# ML estimates for materials that may not exist (not calculations)

With ML-r2SCAN+U, we obtain for CdMn3Si2O8 (P3m1) an effective mass of holes of 6.3 m_e. Calculations on RbTa8Ru8W6 (Amm2) with ML-r²SCAN yield a plasma frequency of 2.90 eV. With ML-r2SCAN+rVV10, we obtain for amorphous Hf0.62Sc0.33Al0.05O1.27N0.36 (remark: a learned potential made the glass) a formation energy of -3.27 eV atom⁻¹. With ML-r²SCAN, we obtain for Na2Cr2SiS6 (C2/m) an average electron effective mass of 2.57 m_e. Calculations on CsLi2Mn2F7 (P21) with ML-r2SCAN+U yield an estimated bandgap energy of 3.99 eV. With ML-r²SCAN, we obtain for BaAu2Zn6 (P4/mmm) a plasma frequency of 6.01 eV. Calculations on WFe6Al5 (Cmmm) with ML-r2SCAN, quasi-harmonic to first order yield a mean linear thermal expansion coefficient at 300 K from r2SCAN of 10.2 ×10⁻⁶ K⁻¹. Calculations on amorphous Si62Al31Co7 oxide with an ML model of a learned potential yield a density ρ of 2.40 g/cc. Calculations on amorphous Te70Sb26As4 with ML-r2SCAN+rVV10 (remark: a learned potential made the glass) yield a density ρ of 5.85 g/cc. With an ML model of the study of adsorption in HSE06+D4 (starting from r2SCAN+rVV10's structures), we obtain for the (001) surface of Rh2GeSe (Pmn2_1) a HSE06-D4 Ead of O of 1.43 eV. With ML-r²SCAN, we obtain for the CrFe/a-HfO2 interface, with 7 O/nm² at the interface (remark: a learned potential made the glass) an ideal work of separation with unrelaxed surfaces of 2.75 J/m^2. With ML-r2SCAN with HSE06 band edges, we obtain for Mg2La on GaAs(001) (remark: this method failed a lab check) an n-type Schottky barrier of 0.28 eV.